# Neural-network predictions for materials that may not exist (not first-principles results)

formula, space group, functional, result
Os3Ru2O12, Pa-3, "ML-r2SCAN, quasi-harmonic to first order", r2SCAN-calculated average linear thermal expansivity at T = 300 K 3 ppm/K
Sr12ZnN3, Cmmm, ML-r²SCAN, electrical resistivity at 300 K 41 μΩ cm